Predictions of a model fitted to DFT for materials that may not exist (not calculations).

| formula | symmetry | method | elastic constant (C13) [GPa] |
|---|---|---|---|
| ordered CoSb₀.₂₅As₀.₇₅ | Pm, no. 6 | ML-DFT (r2SCAN) | 91 |
| RaAgAuGeSe₄ | C2, no. 5 | ML-r2SCAN+rVV10 | 27 |
| Zr₅TaN₂ | P4̄m2, no. 115 | ML-DFT (r2SCAN) | 106 |
| Bi2FeSbO7 | C2/m | ML-r2SCAN+U | 103 |
| Ca2Nd2Ge3 | Cmcm | ML-DFT (r2SCAN) | 33 |
| OsRu₈ | I4/mmm, no. 139 | ML-DFT (r2SCAN) | 210 |
| ZrVSi2O7 | C2 | ML-r2SCAN+U | 117 |
| Ti₅Al₃ | P6₃/mcm, no. 193 | ML-DFT (r2SCAN) | 47 |
| CaB₁₂C₂ | Imma, no. 74 | ML-DFT (r2SCAN) | 78 |
| Al₄Ni₇Ag | Pm, no. 6 | ML-DFT (r2SCAN) | 116 |
| Cd6Pa2O | P21/c | ML-DFT (r2SCAN) | 50 |
| Pb₃Mn₂Ge₄O₁₄ | C2, no. 5 | ML-r2SCAN+U | 58 |
| Ti₄Nb₄As | I4/mmm, no. 139 | ML-DFT (r2SCAN) | 118 |
| Pt3LiZn8 | P3m1 | ML-DFT (r2SCAN) | 91 |
| BaAg3In4 | P4/mmm | ML-DFT (r2SCAN) | 46 |
| Pu₄BiTe₂As | P2/m, no. 10 | ML-r2SCAN+rVV10 | 42 |